Estimates, from a fitted model

# ML-estimated thermal conductivity λ [W/(m K)]; ML-estimated volume per atom [Å^3]; ML-estimated isotropic shear modulus [gigapascals]; ML-estimated Debye temperature θ_D [K]
Ca0.86F2Sr0.14 [Fm-3m]: 4.9 13.95 40.3 480
Ba4P2S: 0.73 33.7 19.3 200
Al0.74Ga0.26P: 27 20.4 49.8 500
Na9BiTe6: 0.66 30.9 10.6 180
Cu3NbS3.34Se0.66: 2.9 20.5 26.8 290
PrCo4Sb12: 3.4 22.5 58 300
Te0.55WSe1.45 [P6_3/mmc]: 16 21.6 35.9 220
V6SiTe5: 2.7 20.3 32.5 250
BH2Cl: 3.1 14.25 3.94 210
Eu5Ge2As6: 1.5 26.8 27.8 220
Li5InS4: 3.7 18.17 22.5 370
V2GeCo2Tl4O12: 1.2 14.80 27.2 270
CrN2: 56 7.92 255 1000
As3Ge [Im-3]: 15 21.1 29.0 260
Zn2SiBr: 3.8 22.2 22.9 250
SrC5SO7: 2.0 14.14 11.8 290
BiHSeS: 1.0 21.3 14.0 170
MgSi0.1Ge0.9N2Yb0.02O0.03: 14 11.72 89 670
Ca3In2N4: 5.2 15.56 61 430
LiTaS3: 1.5 18.90 26.7 280
ErBrO: 3.7 20.0 27.4 230
Ga6FeCo2Sn6S19: 1.2 22.5 20.4 260
Ti3Sb4O12: 1.8 13.83 38.7 360
MnAg2SiSe4: 0.42 24.2 14.6 190